{"formula": "Y2Re3Si5", "sg": "P4/mnc", "xc": "ML-r²SCAN", "intraband plasma frequency [eV]": 1.87}
{"formula": "Nb6Mo5Sb", "sg": "Immm", "xc": "ML-r²SCAN", "intraband plasma frequency [eV]": 3.74}
{"formula": "Nb7Rh", "sg": "R-3m", "xc": "ML-r²SCAN", "intraband plasma frequency [eV]": 5.68}
{"formula": "Mg6ZnSr2", "sg": "P42/mnm", "xc": "ML-r²SCAN", "intraband plasma frequency [eV]": 4.15}
{"formula": "Sr3MgAg2", "sg": "Cm", "xc": "ML-r²SCAN", "intraband plasma frequency [eV]": 3.14}
{"formula": "Hf8AlN4", "sg": "I4/m", "xc": "ML-r²SCAN", "intraband plasma frequency [eV]": 2.78}
{"formula": "PrBe2Al4Ge2Ru2", "sg": "Cmcm", "xc": "ML-r²SCAN", "intraband plasma frequency [eV]": 3.11}
{"formula": "Ca3Pr2Cd6Pd3Pt2", "sg": "R-3m", "xc": "ML-r²SCAN", "intraband plasma frequency [eV]": 3.60}
{"formula": "LiLa5Ge2S7", "sg": "I4/mmm", "xc": "ML-r²SCAN", "intraband plasma frequency [eV]": 2.77}
{"formula": "CuAu14In", "sg": "Amm2", "xc": "ML-r²SCAN", "intraband plasma frequency [eV]": 6.92}
{"formula": "Zr2Cu3Ga", "sg": "Fmmm", "xc": "ML-r²SCAN", "intraband plasma frequency [eV]": 4.15}
{"formula": "ZnLaNi2As2", "sg": "P-4m2", "xc": "ML-r²SCAN", "intraband plasma frequency [eV]": 3.66}
{"formula": "CaAu3Ge2", "sg": "C2/m", "xc": "ML-r²SCAN", "intraband plasma frequency [eV]": 4.00}
{"formula": "Sr2Pd2In", "sg": "C2/c", "xc": "ML-r²SCAN", "intraband plasma frequency [eV]": 2.62}
{"formula": "MgV4ZnCu2N2", "sg": "Pccm", "xc": "ML-r²SCAN", "intraband plasma frequency [eV]": 2.41}
{"formula": "Mg3Ir8Ge4", "sg": "Pm-3m", "xc": "ML-r²SCAN", "intraband plasma frequency [eV]": 4.07}